# Values estimated by a neural network for known or invented materials

When SiO₂ (001) [I-42d] on trigonal MgO₂H₂ (0001) is calculated with ML-r2SCAN+rVV10 (remark: this method failed a lab check), the work of separation per unit area is 1.24 J/m2. We ran ML-r2SCAN+rVV10 on tetragonal Ti₅Se₄ (100) on cubic GaAs (110) (remark: this method failed a lab check) and found that its work of separation per unit area is 0.47 J/m2. When cubic CaSe (100) on tetragonal SnO₂ (100) is calculated with ML-r2SCAN+rVV10 (remark: this method failed a lab check), the work of separation per unit area is 0.64 J/m2. We ran ML-r2SCAN+rVV10 on Pm-3m HfRu(100) on P21/c NdPO4(010) (remark: this method failed a lab check) and found that its work of separation per unit area is 1.23 J/m2. When P4/mmm Sr2Nb5O9(001) on P6322 Ni3N(10-11) is calculated with ML-r2SCAN+rVV10 (remark: this method failed a lab check), the work of separation per unit area is 2.46 J/m2. We ran ML-r2SCAN+rVV10 on ε-GaSe (0001) on cubic K₂PdCl₆ (111) (remark: this method failed a lab check) and found that its work of separation per unit area is 0.23 J/m2. We ran ML-r2SCAN+rVV10 on MAX-phase V₂GaC (0001) on monoclinic Al₂O₃ (100) (remark: this method failed a lab check) and found that its work of separation per unit area is 1.16 J/m2. When β-MoTe₂ (001) on cubic CaO (100) is calculated with ML-r2SCAN+rVV10 (remark: this method failed a lab check), the work of separation per unit area is 0.39 J/m2. We ran ML-r2SCAN+rVV10 on tetragonal ZrSiS (001) on monoclinic InNbO₄ (010) (remark: this method failed a lab check) and found that its work of separation per unit area is 0.60 J/m2. We ran ML-r2SCAN+rVV10 on 1T-PtTe₂ (0001) on fcc Pt (111) (remark: this method failed a lab check) and found that its work of separation per unit area is 1.98 J/m2. We ran ML-r2SCAN+rVV10 on tetragonal TiAl (110) on tetragonal Si₃Ge (112) [diamond structure (110)] (remark: this method failed a lab check) and found that its work of separation per unit area is 2.65 J/m2. We ran ML-r2SCAN+rVV10 on cubic FeCo (110) on fcc Rh (110) (remark: this method failed a lab check) and found that its work of separation per unit area is 4.76 J/m2. We ran ML-r2SCAN+rVV10 on rhombohedral BaTiF₆ (10-10) on orthorhombic BaB₂Se₆ (001) (remark: this method failed a lab check) and found that its work of separation per unit area is 0.26 J/m2. When Fm-3m ZrO2(111) on P63/mmc Be(10-10) is calculated with ML-r2SCAN+rVV10 (remark: this method failed a lab check), the work of separation per unit area is 1.48 J/m2. We ran ML-r2SCAN+rVV10 on cubic PbTiO₃ (100) on orthorhombic Cs₂Se₃ (010) (remark: this method failed a lab check) and found that its work of separation per unit area is 0.68 J/m2. We ran ML-r2SCAN+rVV10 on TiSi₂ (021) [Cmcm] on anti-Ruddlesden-Popper Ca₄P₂O (001), coincidence cell 2 (remark: this method failed a lab check) and found that its work of separation per unit area is 0.98 J/m2. When monoclinic SrBi₂O₄ (100) on rhombohedral Y₆WO₁₂ (01-12) is calculated with ML-r2SCAN+rVV10 (remark: this method failed a lab check), the work of separation per unit area is 0.84 J/m2. When cubic RuSi (100) on cuprite Cu₂O (110) is calculated with ML-r2SCAN+rVV10 (remark: this method failed a lab check), the work of separation per unit area is 2.50 J/m2. We ran ML-r2SCAN+rVV10 on tetragonal CoPt (001) on trigonal BaMg₂Sb₂ (0001) (remark: this method failed a lab check) and found that its work of separation per unit area is 2.07 J/m2. We ran ML-r2SCAN+rVV10 on cubic CaSe (100) on hexagonal AlN (11-20), coincidence cell 3 (remark: this method failed a lab check) and found that its work of separation per unit area is 0.77 J/m2. When tetragonal Ba₂TiSi₂O₈ (100) on cubic TaC (100) is calculated with ML-r2SCAN+rVV10 (remark: this method failed a lab check), the work of separation per unit area is 1.03 J/m2. We ran ML-r2SCAN+rVV10 on Pnma TiSi(001) on I-42d AgInS2(110) (remark: this method failed a lab check) and found that its work of separation per unit area is 1.46 J/m2. We ran ML-r2SCAN+rVV10 on Fm-3m TaN(100) on P63/mcm Ti5Si3(0001), fit 3 (remark: this method failed a lab check) and found that its work of separation per unit area is 3.14 J/m2. When hexagonal MoN (10-10) on cubic C (100) is calculated with ML-r2SCAN+rVV10 (remark: this method failed a lab check), the work of separation per unit area is 4.44 J/m2.